{"formula": "amorphous Sr62Si38 oxynitride with 19% N", "xc": "an ML model of a learned potential", "density ρ [g/cc]": 3.94}
{"formula": "Pb in Ag at 450 K", "xc": "ML-DFT-r2SCAN", "free energy change per solute atom on segregation from the bulk to grain boundaries [eV]": -0.33}
{"formula": "LiPt2Sn", "sg": "I4/mmm", "case": "(112) surface", "xc": "ML-RPBE", "hydrogen adsorption energy calculated with the RPBE functional [eV]": -0.45}
{"formula": "film of Ta2C on β-Ga2O3(-201)", "xc": "ML-DFT-r2SCAN", "interface energy E_int [J/m2]": -1.13}
{"formula": "V3Cr2FeMo2W7", "sg": "Pmmm", "xc": "ML-DFT-r2SCAN", "ΔEf [eV atom⁻¹]": 0.01}
{"formula": "GaCu15Ag2S15", "sg": "Cmc21", "xc": "ML-r²SCAN+rVV10", "B0 [GPa]": 90}
{"formula": "NaHoS2(10-14) [R-3m]/Ge(110) [Fd-3m] junction", "xc": "ML-r²SCAN+rVV10", "remark": "this method failed a lab check", "work of separation [J/m2]": 0.61}
{"formula": "SrTa2Si4O14", "sg": "Cmm2", "xc": "ML-DFT-r2SCAN", "B0 [GPa]": 120}
{"formula": "glassy 53.6HfO2–37.2TeO2–9.3Bi2O3 (mol%)", "xc": "ML-r²SCAN+rVV10", "remark": "a learned potential made the glass", "formation energy E_f [eV atom⁻¹]": -2.45}
{"formula": "Sr0.5Pb0.5Hf0.5Ti0.5O3/Ba0.5Ca0.5Zr0.25Hf0.75O3 grown on SrTiO3(001)", "xc": "an ML model of a dielectric-dependent hybrid + SOC", "remark": "this method failed a lab check", "ΔEc (Ba0.5Ca0.5Zr0.25Hf0.75O3 relative to Sr0.5Pb0.5Hf0.5Ti0.5O3) [eV]": 1.11}
{"formula": "BaGaON", "sg": "Pca21", "xc": "ML-DFT-r2SCAN", "ε(0)": 17.6}
{"formula": "NiWON2", "sg": "P1", "case": "Te on Ni's site", "xc": "ML-DFT-HSE06", "remark": "further charges may be stable", "E(+1/0) - E_VBM [eV]": 1.64}
{"formula": "amorphous Mg61Hf22Si17 oxynitride with 32% N", "xc": "ML-r²SCAN with HSE06's shift", "remark": "a learned potential made the glass; this method failed a lab check", "estimated Tauc-plot optical bandgap [eV]": 4.12}
{"formula": "Pd3Sn(211) surface", "sg": "Pm-3m", "xc": "ML-RPBE", "oxygen adsorption energy calculated with the RPBE functional [eV]": 1.35}
{"formula": "CaAu6Si2", "sg": "P4/mmm", "xc": "ML-DFT-r2SCAN", "Drude plasma frequency [eV]": 5.47}
{"formula": "Sc2BeGe2", "sg": "P4/mbm", "xc": "ML-DFT-r2SCAN", "bulk resistivity at room temperature [μΩ cm]": 29.1}
{"formula": "glassy Si0.73B0.27O0.477N0.925", "xc": "ML-DFT-r2SCAN", "remark": "a learned potential made the glass", "DC dielectric constant": 6.34}
{"formula": "ThFeSe4O12", "sg": "Pnc2", "xc": "ML-r²SCAN+U, with PBEsol+U's ε∞", "ε(0)": 12.3}
{"formula": "LiMoO3", "sg": "Cc", "xc": "ML-r²SCAN+U", "remark": "without LO-TO splitting", "highest optical phonon frequency at Γ [1/cm]": 827}
{"formula": "TaNb4Si3(112) surface", "sg": "I4/mcm", "xc": "ML-DFT-r2SCAN", "work function [eV]": 3.80}
{"formula": "MgFe4Al(110) surface", "sg": "F-43m", "xc": "ML-DFT-r2SCAN", "surface energy [J/m2]": 1.86}
{"formula": "NaBaLaSiO5", "sg": "Ima2", "xc": "ML-DFT-r2SCAN", "estimated energy band gap [eV]": 4.43}
{"formula": "Ge0.75Si0.25/Ge0.34375Si0.65625 grown on Ge0.96875Sn0.03125(001)", "xc": "ML-HSE06 + SOC", "remark": "this method failed a lab check", "ΔEv (Si0.25Ge0.75 relative to Si0.65625Ge0.34375) [eV]": 0.20}
{"formula": "P4/nmm InBi(102) on R-3m Sb2Te3(0001)", "xc": "ML-r²SCAN+rVV10 with HSE06 band edges", "remark": "this method failed a lab check", "Ec − EF at the interface [eV]": -0.23}
{"formula": "ScCr(PO4)3(0001) surface", "sg": "R-3", "xc": "ML-DFT-r2SCAN", "valence band maximum below the vacuum level [eV]": 8.39}
{"formula": "Ca5Ga2Sb6", "sg": "Pbam", "case": "Ti on Sb's site", "xc": "ML-r²SCAN+rVV10 with HSE06 band edges", "remark": "further charges may be stable", "acceptor ionization energy (0/-1) [eV]": 0.26}
{"formula": "CdBAsS", "sg": "R3m", "case": "Li incorporated on the Cd sublattice", "xc": "ML-DD-RSH-CAM", "remark": "further charges may be stable", "acceptor ionization energy (0/-1) [eV]": 0.15}
{"formula": "wurtzite-structured BeO(10−10) with a TiAl(101) overlayer", "xc": "ML-r²SCAN+rVV10", "remark": "this method failed a lab check", "work of separation [J/m2]": 0.81}
{"formula": "LaSbTeSe2O10", "sg": "I4/mmm", "xc": "ML-DFT-r2SCAN", "optical dielectric constant": 4.20}
{"formula": "LaLuO3/NaSb0.5Ta0.5O3 grown on SrTiO3(001)", "xc": "an ML model of a dielectric-dependent hybrid + SOC", "remark": "this method failed a lab check", "ΔEc (NaTa0.5Sb0.5O3 relative to LaLuO3) [eV]": -2.33}
{"formula": "CsMg2F5", "sg": "P21/c", "xc": "ML-DFT-HSE06", "estimated energy band gap [eV]": 8.85}
{"formula": "CsRb2Li3Hf3S9", "sg": "Fdd2", "xc": "ML-r²SCAN+rVV10", "hole mass [m₀]": 1.45}